Rough figures, taken from calculations and perturbed at random

According to approximate HSE06, Sn substituting for Ga and Zn substituting for Ga side by side in monoclinic Ga2O3 has a complex binding energy for total charge +1 of -0.12 eV.
At the approximate HSE06 level, a complex of hafnium on the zirconium site and scandium substituting for zirconium in monoclinic ZrO2 shows a fixed-charge binding energy (q = -1) of 0.04 eV.
At the approximate HSE06 level, interstitial H adjacent to Si substituting for B in h-BN (space group P63/mmc) shows a charge-neutral pair binding energy of 4.03 eV.
At the approximate HSE06 level, the P_N-V_N pair in wurtzite GaN (space group P63mc) shows an energy of the +3/+1 transition above the valence band top of 0.36 eV.
At the approximate HSE06 level, a complex of Ca at a Hf site and Ta on the Hf site in monoclinic HfO2 shows an energy lowering upon pairing, Ca_Hf(-2) + Ta_Hf(-1) → Ca_Hf–Ta_Hf(-3) of -0.34 eV.
According to approximate HSE06, As on the Si sublattice as a nearest neighbour of the Se_Si substitutional defect in c-Si has a binding energy evaluated at mid-gap of 0.19 eV.
At the approximate HSE06 level, the Al_Si-As_Si complex in 4H-SiC shows a binding energy for all-neutral constituents of 3.54 eV.